Properties predicted by machine learning for known or invented materials

We ran ML-DD-RSH-CAM on P vacancy in MoSi2P4 [R3m] (remark: further charges may be stable) and found that its (0/-1) defect level above the top of the valence band is 0.52 eV. When Ge replacing Sb (Ge_Sb) in Al9 Bi1 P1 Sb7 [#60] is calculated with ML-r²SCAN+rVV10 with HSE06 band edges (remark: further charges may be stable), the (0/-1) defect level above the top of the valence band is 0.05 eV. We ran ML-hybrid DFT (HSE06) on a lithium-on-cadmium substitution in SnCdCu$_{2}$Se$_{2}$S$_{2}$ [C2] (remark: further charges may be stable) and found that its (0/-1) defect level above the top of the valence band is 0.05 eV. We ran ML-DD-RSH-CAM on a carbon-site vacancy in In$_{2}$MgC$_{2}$ [P$\bar{3}$m1] (remark: further charges may be stable) and found that its (0/-1) defect level above the top of the valence band is 0.98 eV. When Li on Zn's site in ZnSn2O2(PO4)2 [P21/c] is calculated with ML-DD-RSH-CAM (remark: further charges may be stable), the (0/-1) defect level above the top of the valence band is 2.52 eV. When interstitial O in SrGa2O4 [P21] is calculated with ML-DD-RSH-CAM (remark: further charges may be stable), the (0/-1) defect level above the top of the valence band is 4.33 eV. We ran ML-DD-RSH-CAM on a nitrogen-on-sulfur substitution in NbCu$_{3}$Se$_{2}$S$_{2}$ [Cmm2] (remark: further charges may be stable) and found that its (0/-1) defect level above the top of the valence band is 1.19 eV. When Sb on Ge's site in Ba5Ge2Te2 [Cmce] is calculated with ML-DD-RSH-CAM (remark: further charges may be stable), the (0/-1) defect level above the top of the valence band is 1.11 eV.